Rough figures, taken from calculations and perturbed at random

compound; space group; case; method; remark; result
wurtzite AlN; -; Ga_Al-V_N complex; approximate HSE06; -; +3/+2 level below the conduction band minimum 4.77 eV
diamond cubic Si; Fd-3m; Au on Si's site next to In on Si's site; approximate HSE06; -; charge-conserving binding energy for Au_Si(+1) + In_Si(-1) → Au_Si–In_Si(0) 1.05 eV
ferroelectric orthorhombic HfO2; -; F_O-N_O pair; approximate HSE06; F_O–N_O(+5) may not be converged; +5/+4 level relative to the VBM 0.77 eV
MgO; Fm-3m; sodium at a magnesium site beside boron replacing a magnesium atom; approximate HSE06; -; transition level above valence band (-1/-2) 6.34 eV